Estimated by a model fitted to DFT

{"compound": "tetragonal Cu₂CdGeSe₄ (103) covered by orthorhombic PtSi (011)", "method": "ML-predicted r2SCAN+rVV10", "remark": "this method failed a lab check: work of separation", "interface separation energy [J/m2]": 1.07}